Calculated results with some random noise added

HfZrO4 (Pc), Ga on the Hf site paired with N on the O site, an ordered alloy by approximate HSE06 (remark: Ga_Hf–N_O(-4) can rearrange into a lower defect; some electrons of Ga_Hf–N_O(-4) may be the host's own; the host may rearrange around Ga_Hf–N_O(-4); some electrons of Ga_Hf(-3) may be the host's own; the host may rearrange around Ga_Hf(-3)) => binding energy evaluated at the conduction band's bottom -0.8 eV
zinc-blende SiGe (F-43m), vacancy on the Si sublattice next to an empty Si lattice site, an ordered alloy by approximate HSE06 (remark: v_Si–v_Si(-2) can rearrange into a lower defect; v_Si–v_Si can rearrange into a lower defect) => binding energy of the -2 complex 0.12 eV
wurtzite GaN (P63mc), Fe on Ga's site next to Li on Ga's site by approximate HSE06 => complex binding energy for total charge -1 0.47 eV
α-Al2O3 (R-3c), Zn in place of one Al atom beside a Ga atom occupying an Al site by approximate HSE06 => binding energy associated with Ga_Al(0) + Zn_Al(+1) → Ga_Al–Zn_Al(+1) 0.13 eV
monoclinic HfO2, In in place of one Hf atom paired with N replacing an O atom by approximate HSE06 => binding energy of the complex formed via In_Hf(-1) + N_O(+4) → In_Hf–N_O(+3) 1.91 eV
cubic Y2O3, germanium at an yttrium site paired with hafnium replacing an yttrium atom by approximate HSE06 => association energy for Ge_Y(-1) + Hf_Y(+1) → Ge_Y–Hf_Y(0) 0.63 eV
zinc-blende ZnS (F-43m), vacancy on the S sublattice and a vacancy on the S sublattice on neighbouring sites by approximate HSE06 => reaction energy gain for v_S(0) + v_S(+2) → v_S–v_S(+2) 0.55 eV
monoclinic ZrO2, complex of Sc replacing a Zr atom and an extra, interstitial H atom by approximate HSE06 => binding energy of the neutral pair 5.31 eV
4H-SiC, Cl_C-Ga_Si complex by approximate HSE06 => complex binding energy with E_F at the valence band's top 1.89 eV
bulk 2H-MoS2, 1NN complex of C on the S sublattice with P at a site normally held by S by approximate HSE06 => binding energy with the Fermi level at mid-gap 0.32 eV
β-Si3N4, N monovacancy as a nearest neighbour of C on the Si sublattice by approximate HSE06 (remark: C_Si–v_N can rearrange into a lower defect) => binding energy of the complex formed via C_Si(-1) + v_N(-1) → C_Si–v_N(-2) 2.52 eV
α-quartz SiO2, fluorine on the oxygen site next to phosphorus at a silicon site by approximate HSE06 => complex binding energy, F_O(-1) + P_Si(+1) → F_O–P_Si(0) 2.91 eV